Rough figures, taken from calculations and perturbed at random.

We consider Ca on Zr's site next to N on O's site in monoclinic ZrO2 (P21/c) (remark: the host may rearrange around Ca_Zr–N_O(0)), for which the approximate DFT-r2SCAN transition level ε(+/0) measured from the VBM is about 1.61 eV.
Within approximate PBE0, the transition level ε(0/−) measured from the VBM for a C atom occupying an O lattice site adjacent to a Hf atom occupying an Al lattice site ($\mathrm{C_{O}}$–$\mathrm{Hf_{Al}}$) in α-aluminum(III) oxide (R-3c, No. 167) comes to about 4.97 eV.
In approximate PBE0, the transition level ε(+/0) measured from the VBM associated with a Mg atom occupying an Al lattice site adjacent to a Si atom occupying an Al lattice site ($\mathrm{Mg_{Al}}$–$\mathrm{Si_{Al}}$) in alpha-aluminum(III) oxide is about 1.15 eV.
The transition level ε(−/2−) measured from the VBM obtained with approximate DFT-HSE06 for a Hf atom occupying an Al lattice site adjacent to an O atom occupying a N lattice site ($\mathrm{Hf_{Al}}$–$\mathrm{O_{N}}$) in AlN (aluminium nitride) is about 4.9 eV.
Approximate DFT-HSE06 predicts the transition level ε(2+/+) measured from the VBM for a Mg atom occupying a Hf lattice site adjacent to a Sc atom occupying a Hf lattice site ($\mathrm{Mg_{Hf}}$–$\mathrm{Sc_{Hf}}$) in ordered Hf$_{0.5}$Zr$_{0.5}$O$_{2}$ (Pc, No. 7, ordered alloy phase) (remark: the host may rearrange around Mg_Hf–Sc_Hf(+2); the host may rearrange around Mg_Hf–Sc_Hf(+1)) to be about 0.45 eV.
